About these data: all values are estimated by a machine-learned model of the named method and are neither calculated nor measured. Some random noise has been added.

In ML-estimated r2SCAN meta-GGA, the interface segregation energy (referenced to the dopant inside the semiconductor, negative if the best interface site attracts it) associated with substitutional As on the Si site at the junction of a-SnO$_{2}$ and Si(100) (remark: an idealized interface; a learned potential made the glass) is -1.07 eV.
For the PdCu$_{3}$ (relaxed from COD 5910109)/SiGe(110) heterointerface hosting one Cu atom in an interstitial position (remark: an idealized interface), the interface segregation energy (referenced to the dopant inside the semiconductor, negative if the best interface site attracts it) expected from ML-estimated r2SCAN meta-GGA is about -1.8 eV.
The ML-estimated r2SCAN meta-GGA result for the interfacial segregation energy of N at an interstitial site at the SiGe(100) face beneath a layer of EuSi$_{2}$ (remark: an idealized interface) is about -3.1 eV.
The interface segregation energy (lowest-energy interface site minus semiconductor bulk site) obtained with ML-estimated r2SCAN meta-GGA for the F_i defect at the plane of contact between a-Al$_{0.8}$Y$_{0.2}$O$_{1.5}$ and Ge(100) (remark: an idealized interface; a learned potential made the glass) is -1.8 eV.
Within the ML-estimated r2SCAN meta-GGA approximation, the segregation energy (negative when the best interface site is more stable than a site inside the semiconductor) for the LaZn$_{4}$/Si(100) interface with a single Cr interstitial (remark: an idealized interface) takes the value about -2.06 eV.
Our ML-estimated r2SCAN meta-GGA estimate of the segregation energy (dopant energy at the best interface site minus that inside the semiconductor) for ZrRh$_{3}$ (relaxed from COD 1539035) on Si(100) with substitutional Mg at the interface (remark: an idealized interface) is -2.99 eV.
In the ML-estimated r2SCAN meta-GGA description of vanadium at an interstitial site at the boundary between Si(110) and a film of PdGa (relaxed from COD 8103055) (remark: an idealized interface), the solute segregation energy (energy with the dopant at its preferred interface site less that with it in the semiconductor) is about -1.70 eV.
Next is Na on Si(110) with one H atom in an interstitial position at the interface (remark: an idealized interface), where ML-estimated r2SCAN meta-GGA puts the segregation energy (energy change on moving the dopant from inside the semiconductor to its most stable interface site) at -1.62 eV.
This section concerns one Sc atom in an interstitial position placed at the a-Sn$_{0.6}$Zn$_{0.4}$O$_{1.6}$-on-Si(100) interface (remark: an idealized interface; a learned potential made the glass), whose best-site segregation energy (interface minus semiconductor interior) in ML-estimated r2SCAN meta-GGA is -5.0 eV.
The value we adopt for the ML-estimated r2SCAN meta-GGA segregation energy of an interface between Y and Si(111) containing an interstitial Nb atom (remark: an idealized interface) is -1.1 eV.
Here the segregation energy (dopant energy at the best interface site minus that inside the semiconductor) for the Al_i defect at the interface that Si(100) forms with Re$_{2}$P (remark: an idealized interface) is given by ML-estimated r2SCAN meta-GGA as -2.71 eV.
